{"formula": "Sc3Mn4S8", "sg": "C2/m", "xc": "ML-r2SCAN meta-GGA", "plasma energy [eV]": 1.73}
{"formula": "ZrSe2 monolayer in contact with In(101)", "xc": "ML-r2SCAN+rVV10 with HSE06 band edges", "remark": "this method failed a lab check", "electron barrier height [eV]": 0.21}
{"formula": "AgHfON (0 1 0) surface", "sg": "Pmc21", "xc": "ML-r2SCAN meta-GGA", "ionization energy [eV]": 5.31}
{"formula": "ErRh2Si2 (0 0 1) surface", "sg": "I4/mmm", "xc": "ML-r2SCAN meta-GGA", "surface energy [J/m2]": 1.75}